The numbers that follow are not calculations or measurements: all are machine-learned estimates of what the specified method would give. Some random noise has been added.

The estimated HSE06 number for the binding energy (energy released when two neutral defects form a neutral pair) of interstitial Ni immediately neighbouring Ge substituting for Si in silicon is -0.16 eV.
The value we adopt for the estimated r2SCAN segregation energy (minimum dopant energy over interface sites minus its energy within the semiconductor) of an extra Zn atom between lattice sites in the interfacial region of VIr/Si(111) (remark: an idealized interface) is -1.69 eV.
Estimated r2SCAN+rVV10 | Zr-ended CaZrO3(010) (orthorhombic perovskite structure) covered first with an amount of C equivalent to 0.80 ML and then with Ru(0001) (remark: this method failed a lab check: a work of adhesion's change between two substrates) | work of separation (relaxed, with the impurity staying on whichever surface gives the lower energy) | 2.1 J/m2
As for Mn at an interstitial site at the interface of Si(001) with an overlayer of ScGe (remark: an idealized interface), the interfacial dopant segregation energy with estimated r2SCAN comes out at -2.2 eV.
The relaxed work of adhesion for Fe2P-type Pd2Si(11-21) covered first with 11.3 S atoms per square nanometre and then with Sb(0001) (remark: this method has passed no lab check, and failed one on pairs that react), according to estimated r2SCAN+rVV10, is 0.4 J/m2.
System: the Au(111)/tungsten carbide-type MoC(10-10) interface after the addition of 3.3 Mg atoms per square nanometre (remark: not checked against measurements); functional: estimated r2SCAN; work of separation: about 1.2 J/m².
Q: What is the estimated r2SCAN dopant segregation energy (positive if the dopant prefers the semiconductor interior to every interface site) for the W_i defect at an interface site in the ScSn2/Si(110) stack (remark: an idealized interface)? A: -1.8 eV.
The pair binding energy (energy of the isolated neutral defects minus that of the neutral pair) that estimated HSE06 assigns to the Mn interstitial paired with a single Ni interstitial at nearest-neighbour distance in β-Ga2O3 is 0.8 eV.
Modelling Ni at an interstitial site in the interfacial region of TiGe2 (C54)/SiGe(001) (remark: an idealized interface) with estimated r2SCAN, one finds that the bulk-to-interface transfer energy (dopant energy at the best interface site minus that in the semiconductor) is -1.7 eV.
This section concerns a pair of adjacent defects in tetragonal SrTiO3 comprising an extra Cl atom between lattice sites and the Cl_i defect, whose binding energy (drop in energy from two distant neutral defects to one neutral pair) in estimated HSE06 is about 0.5 eV.
Estimated HSE06 defect-pair binding energy for interstitial Mo next to a single P atom replacing O in litharge-type SnO (remark: all defects neutral): 1.0 eV.
With the estimated r2SCAN functional, the dopant segregation energy for the YGe/Si(111) heterointerface hosting an interstitial Zr atom (remark: an idealized interface) works out to -1.5 eV.
For Sn at a site normally held by Si and the Na-on-Ge substitution in adjacent positions in the SiGe (F-43m) lattice, the estimated HSE06 neutral binding energy (referenced to the two isolated neutral defects, positive if pairing is favoured) is about 1.4 eV.
The estimated r2SCAN functional places the segregation energy (negative when the best interface site is more stable than a site inside the semiconductor) for an extra H atom between lattice sites at an interface site in the Er (hcp)/SiGe(001) stack (remark: an idealized interface) at -2.3 eV.
The work of separation after relaxation for an overlayer of TiN(001) on zinc blende-type SiC(110) with S at an areal density of 2.8 nm^-2 at the buried interface (remark: not checked against measurements), according to estimated r2SCAN, is 0.2 J/m².
With exchange and correlation described by estimated HSE06, the incremental binding energy (separate cluster and interstitial minus the combined complex, all neutral) for a vacancy whose nearest neighbours include four Ga in Si after capturing one Ti atom in an interstitial position is 1.6 eV.
